Output of a DFT surrogate for materials that may not exist (not simulated directly):

[ML-DFT-r2SCAN] eta-carbide-type Co₃Mo₃N, (110) surface plane: surface energy = 2.72 J/m²
[ML-DFT-r2SCAN] amorphous Fe73B13Pb14 (remark: a learned potential made the glass): density = 8.28 g/cm³
[ML-DFT-r2SCAN] melt-quenched amorphous Zn₀.₅₁Hf₀.₃₇Sn₀.₁₂O₁.₄₉ (remark: a learned potential made the glass): static dielectric constant = 16.3
[ML-r2SCAN+rVV10] monoclinic indium tantalum selenide (InTaSe₄) (space group C2/m, no. 12): energy of formation = -0.69 eV per atom
[ML-r2SCAN+rVV10] triclinic Ag₆Cu₃In₆S₃Se₁₇Sn₅ (space group P-1, no. 2): plasma frequency = 1.36 eV
[ML-HSE06 + SOC] junction between Al₀.₅₆₂₅Ga₀.₄₃₇₅As₀.₆₂₅P₀.₀₆₂₅Sb₀.₃₁₂₅ and Hg₀.₁₂₅Mg₀.₈₇₅S₀.₁₂₅Se₀.₈₇₅ on Hg₀.₄₃₇₅Cd₀.₅₆₂₅S(110) (remark: this method failed a lab check): electron barrier from the first layer into the second = -0.35 eV
[ML-DFT-r2SCAN] NaSrMgSiN3 (space group C2/m), (021) surface: surface energy = 1.04 J/m²
[ML-DFT-r2SCAN] HfRh3 on Si(110), with segregated As: interface energy = -0.87 J/m²
[ML-HSE06 + SOC] junction between Cd₀.₆₂₅Mg₀.₃₇₅Se₀.₈₇₅Te₀.₁₂₅ and In₀.₅Al₀.₅As₀.₂₅P₀.₇₅ on GaSb(001) (remark: this method failed a lab check): electron barrier from the first layer into the second = 0.25 eV
[ML-DFT-r2SCAN] ScTaPt2N4 (space group P21/m): energy of formation = -0.82 eV per atom
[ML-DFT-r2SCAN] tetragonal intermetallic BaCuMg₃ (space group I4mm, no. 107): shear modulus = 13.7 GPa
[ML-r2SCAN+rVV10] melt-quenched amorphous Bi₀.₅₁Ge₀.₃₅Al₀.₁₄O₁.₆₈ (remark: a learned potential made the glass): formation energy = -1.73 eV/atom
[ML-DFT-r2SCAN] monoclinic O₅Sb₂Sr₂ (space group P2₁/c, no. 14) (remark: without LO-TO splitting): top optical phonon = 693 cm⁻¹
[ML-DFT-HSE06] orthorhombic SbSe₄Y (space group Pnma, no. 62), (010) surface plane, from the bulk band edges: ionization potential = 5.98 eV
[ML-DFT-r2SCAN] Al₃Mg in contact with amorphous zirconia (remark: a learned potential made the glass; this method failed a lab check): effective work function = 3.58 eV
[ML-r2SCAN+rVV10] melt-quenched amorphous Te₀.₇₈As₀.₁₆Co₀.₀₆ (remark: a learned potential made the glass): Young's modulus = 20.1 GPa